Output of a DFT surrogate for known or invented materials (not first-principles results):

the (010) triclinic Mg₃SrBa₂Sb₆O₂₁ surface [P1̄] (from the bulk band edges) was studied in ML-HSE06 hybrid DFT, where its E_vac − E_VBM equals 7.27 eV.
The (101) surface of K2HgO2 [P42/mcm] (from the bulk band edges) was studied in ML-HSE06 hybrid DFT, where its E_vac − E_VBM equals 4.27 eV.
the (001) orthorhombic ThH₂S surface [Pmmn] (from the bulk band edges) was studied in ML-r2SCAN meta-GGA, where its E_vac − E_VBM equals 5.91 eV.
the (001) monoclinic LiCsSb₄BrO₉ surface [P2₁] (from the bulk band edges) was studied in ML-r²SCAN+rVV10, where its E_vac − E_VBM equals 5.23 eV.
The (100) facet of orthorhombic BaTeO₃ (barium tellurite) [Pnma] (from the bulk band edges) was studied in ML-r2SCAN meta-GGA, where its E_vac − E_VBM equals 5.50 eV.
Within ML-HSE06 hybrid DFT, the (010) monoclinic UCa₂Cs₃Se₆ surface [C2/m] (from the bulk band edges) is found to have an E_vac − E_VBM of 4.47 eV.
the (001) orthorhombic Sb₂SeS₂ surface [Pnma] (from the bulk band edges) was studied in ML-HSE06 hybrid DFT, where its E_vac − E_VBM equals 5.49 eV.
Within ML-HSE06 hybrid DFT, the (131) surface of MnTaO3 [C2/m] (from the bulk band edges) is found to have an E_vac − E_VBM of 5.12 eV.
the (102) tetragonal BiEuCs surface [P4/nmm] (from the bulk band edges) was studied in ML-HSE06 hybrid DFT, where its E_vac − E_VBM equals 2.88 eV.
the (101) monoclinic PuCe₂Li₃S₆ surface [C2/m] (from the bulk band edges) was studied in ML-r²SCAN+rVV10, where its E_vac − E_VBM equals 4.02 eV.
the (114) orthorhombic Pb₂SrSe₃ surface [Immm] (from the bulk band edges) was studied in ML-r²SCAN+rVV10, where its E_vac − E_VBM equals 4.62 eV.
the (0001) trigonal GaCuCa₂O₃Se surface [P3] (from the bulk band edges) was studied in ML-HSE06 hybrid DFT, where its E_vac − E_VBM equals 4.78 eV.
Within ML-r2SCAN meta-GGA, the (011̄) triclinic Ni₂Na₂Si₄O₁₁ surface [P1̄] (from the bulk band edges) is found to have an E_vac − E_VBM of 6.09 eV.
Within ML-HSE06 hybrid DFT, the (001) orthorhombic TmSeO₃Br surface [Pnma] (from the bulk band edges) (remark: 4f levels left out) is found to have an E_vac − E_VBM of 8.12 eV.
The (010) surface of SrS2 [C2/c] (from the bulk band edges) was studied in ML-HSE06 hybrid DFT, where its E_vac − E_VBM equals 4.93 eV.
the (010) orthorhombic HfCaBa₂Se₅ surface [Cmc2₁] (from the bulk band edges) was studied in ML-r²SCAN+rVV10, where its E_vac − E_VBM equals 5.93 eV.
Within ML-r2SCAN meta-GGA, the (111) monoclinic InGaO₄ surface [P2/c] (from the bulk band edges) is found to have an E_vac − E_VBM of 6.99 eV.
the (010) monoclinic Al₂AgLiTe₄ surface [Pc] (from the bulk band edges) was studied in ML-r²SCAN+rVV10, where its E_vac − E_VBM equals 5.59 eV.
the (100) monoclinic ZrY₆CsAsS₁₃ surface [P2₁/c] (from the bulk band edges) was studied in ML-r²SCAN+rVV10, where its E_vac − E_VBM equals 4.03 eV.
The (102) surface of MgBeSe2 [P-421m] (from the bulk band edges) was studied in ML-HSE06 hybrid DFT, where its E_vac − E_VBM equals 6.45 eV.
the (113̄) monoclinic AgSnO₅As surface [C2/c] (from the bulk band edges) was studied in ML-HSE06 hybrid DFT, where its E_vac − E_VBM equals 7.54 eV.
Within ML-HSE06 hybrid DFT, the (001) orthorhombic AlBiGe₆O₁₆ surface [Pmmn] (from the bulk band edges) is found to have an E_vac − E_VBM of 8.75 eV.
Within ML-r²SCAN+U, the (110) orthorhombic VGd₂O₅ surface [Pnma] (from the bulk band edges) is found to have an E_vac − E_VBM of 4.53 eV.
Within ML-HSE06 hybrid DFT, the (101̄1) rhombohedral AgVS₂O₈ surface [R3̄] (from the bulk band edges) is found to have an E_vac − E_VBM of 8.05 eV.